# Values estimated by a neural network for materials that may not exist (not calculations)

ML-r2SCAN+rVV10 predicts that hafnium silicon aluminum oxide glass (Si/(Hf+Si+Al) = 0.29, Al/(Hf+Si+Al) = 0.13) (remark: a learned potential made the glass) has a Young's modulus of 118 GPa. ML-r2SCAN+rVV10 predicts that In2TeSe5 [R3m] has an estimated band gap of 0.26 eV. ML-r2SCAN+rVV10 gives lanthanum zinc titanium oxide glass (Zn/(La+Zn+Ti) = 0.29, Ti/(La+Zn+Ti) = 0.27) (remark: a learned potential made the glass) a Young's modulus of 90 GPa. ML-r2SCAN predicts that a SnSi gate on a-Al2O3 (remark: a learned potential made the glass; this method failed a lab check) has an effective work function of 4.20 eV.